Please note that all values here are machine-learned estimates of the indicated method's results, not actual calculations or measurements. Some random noise has been added.

We consider Fe at a site normally held by Ge adjacent to one F atom in an interstitial position in germanium, for which the ML-estimated HSE06 defect binding energy (pair and separate parts all uncharged, positive means bound) is 1.60 eV.
As for an extra S atom between lattice sites immediately neighbouring an extra H atom between lattice sites in θ-Al2O3 (remark: all defects neutral), the defect-defect binding energy with ML-estimated HSE06 comes out at about 2.87 eV.
This section concerns substitutional B on the Si site sitting between the YIn3 film and the Si(110) surface (remark: an idealized interface), whose dopant segregation energy (positive if the dopant prefers the semiconductor interior to every interface site) in ML-estimated r2SCAN is about -0.7 eV.
For the Co-on-Zr substitution directly beside W at an interstitial site in ZrO2, the ML-estimated HSE06 complex binding energy (sum of the two neutral formation energies minus that of the neutral pair) is 6.8 eV.
ML-estimated r2SCAN | the interface between CuAu(101) and C40-type TaSi2(11-21) containing F at 6.1 atoms per nm² (remark: not checked against measurements) | work of separation after relaxation | about 0.8 J/m²
If you need the relaxed work of separation (impurity left on the energetically preferred surface) for the Pd(001)/X2 oxyorthosilicate-type Y2SiO5(-111) junction incorporating 5.3 atoms of B per square nanometre (remark: this method failed a lab check: a work of adhesion's change between two substrates), ML-estimated r2SCAN+rVV10 gives about 1.3 J/m².
Density functional theory with ML-estimated r2SCAN puts the interfacial segregation energy (energy at the preferred interface site, taking the semiconductor interior as zero) for Ge at a site normally held by Si at the interface that Si(001) forms with TiRh3 (remark: an idealized interface) at 0.1 eV.
